Estimated by a model fitted to DFT

According to ML-predicted r2SCAN+rVV10, P-3m1 Co2AlSi2(0001) on Pnma HfSi(001) has an ideal work of separation of 3.61 J/m^2.

According to ML-predicted r2SCAN+rVV10, half-Heusler LiAlGe (110) grown on orthorhombic Sr2SnS4 (100) has an ideal work of separation of 0.66 J/m^2.

At the ML-predicted r2SCAN+rVV10 level, Fm-3m ScS(100) on Pm-3m HfRu(110) shows an ideal work of separation of 1.96 J/m^2.

At the ML-predicted r2SCAN+rVV10 level, monoclinic TiS3 (001) grown on cubic Rb2O (111) shows an ideal work of separation of 0.44 J/m^2.

At the ML-predicted r2SCAN+rVV10 level, cubic BaNbO3 (110) grown on cubic InP (110) (remark: this method failed a lab check: work of separation) shows an ideal work of separation of 1.28 J/m^2.

At the ML-predicted r2SCAN+rVV10 level, cubic Ti2C (100) grown on post-perovskite CaPtO3 (011) (remark: this method failed a lab check: work of separation) shows an ideal work of separation of 5.08 J/m^2.

According to ML-predicted r2SCAN+rVV10, Fd-3m SrPd2(100) on Fm-3m CaO(100) (remark: this method failed a lab check: work of separation) has an ideal work of separation of 0.85 J/m^2.

At the ML-predicted r2SCAN+rVV10 level, Fm-3m Pt(111) on P213 PtAl(100) shows an ideal work of separation of 3.76 J/m^2.

According to ML-predicted r2SCAN+rVV10, pyrite CuS2 (110) grown on orthorhombic PtGe (101) has an ideal work of separation of 1.27 J/m^2.

At the ML-predicted r2SCAN+rVV10 level, β-Ta2N (0001) grown on trigonal CaI2 (0001) (remark: this method failed a lab check: work of separation) shows an ideal work of separation of 0.24 J/m^2.

At the ML-predicted r2SCAN+rVV10 level, rutile-type IrO2 (101) grown on tetragonal FeNi (001) shows an ideal work of separation of 4.7 J/m^2.

According to ML-predicted r2SCAN+rVV10, hexagonal Mg (10-11) grown on hexagonal PdTe (10-10) has an ideal work of separation of 1.6 J/m^2.